Surrogate-model predictions

Within ML-predicted r²SCAN+rVV10, CaS(100) [Fm3̄m] with a ScPO₄(110) [I4₁/amd] overlayer is found to have a work of interfacial separation of 0.45 J/m².

Mo₂C(010) [Pbcn] with a Pa(110) [I4/mmm] overlayer was studied in ML-predicted r²SCAN+rVV10, where its work of interfacial separation equals 4.86 J/m².

BaZrO₃(100) [Pm3̄m] with an AlInP₂(100) [P4̄m2] [zincblende (110)] overlayer was studied in ML-predicted r²SCAN+rVV10, where its work of interfacial separation equals 1.1 J/m².

Fm-3m HgPo(100) on Pm-3m NiAl(110) was studied in ML-predicted r²SCAN+rVV10, where its work of interfacial separation equals 1.47 J/m².

MgGeAs₂(100) [I4̄2d] with a Mg(101̄0) [P6₃/mmc] overlayer was studied in ML-predicted r²SCAN+rVV10 (remark: this method failed a lab check: work of separation), where its work of interfacial separation equals 1.33 J/m².

Within ML-predicted r²SCAN+rVV10, SrMg₂Bi₂(0001) [P3̄m1] with a Cr₂AlC(0001) [P6₃/mmc] overlayer (remark: this method failed a lab check: work of separation) is found to have a work of interfacial separation of 2.05 J/m².

Within ML-predicted r²SCAN+rVV10, GaN(101̄0) [P6₃mc] with an Ir(111) [Fm3̄m] overlayer (remark: this method failed a lab check: work of separation) is found to have a work of interfacial separation of 2.58 J/m².

Within ML-predicted r²SCAN+rVV10, Ta₃N₅(001) [Cmcm] with a Pr₂O₃(0001) [P3̄m1] overlayer is found to have a work of interfacial separation of 1.97 J/m².

Within ML-predicted r²SCAN+rVV10, RbNdS₂(101̄4) [R3̄m] with a NaMgAs(001) [P4/nmm] overlayer is found to have a work of interfacial separation of 0.68 J/m².

Within ML-predicted r²SCAN+rVV10, SiO₂(101) [I4̄2d] with a Cu₃Ge(001) [Pmmn] overlayer (remark: this method failed a lab check: work of separation) is found to have a work of interfacial separation of 1.64 J/m².

Within ML-predicted r²SCAN+rVV10, InTe(111) [Fm3̄m] with a PdSb₂(111) [Pa3̄] overlayer is found to have a work of interfacial separation of 1.69 J/m².

Within ML-predicted r²SCAN+rVV10, ZnS(101̄0) [P6₃mc] with a RbNdO₂(0001) [R3̄m] overlayer is found to have a work of interfacial separation of 0.45 J/m².

Within ML-predicted r²SCAN+rVV10, Pd(111) on a B-terminated NbB₂(0001) (aluminium diboride structure) substrate (remark: this method has passed no lab check, and failed one on pairs that react) is found to have a work of separation (WoS) of 4.22 J/m².

Within ML-predicted r²SCAN+rVV10, PdCu₃(100) [Pm3̄m] with an YB₂(101̄1) [P6/mmm] overlayer is found to have a work of interfacial separation of 3.06 J/m².

Within ML-predicted r²SCAN+rVV10, Nb₃Pt(100) [Pm3̄n] with a LaTe(100) [Fm3̄m] overlayer is found to have a work of interfacial separation of 2.07 J/m².

Within ML-predicted r²SCAN+rVV10, MgI₂(0001) [P3̄m1] with a ZnO₂H₂(001) [P2₁2₁2₁] overlayer is found to have a work of interfacial separation of 0.2 J/m².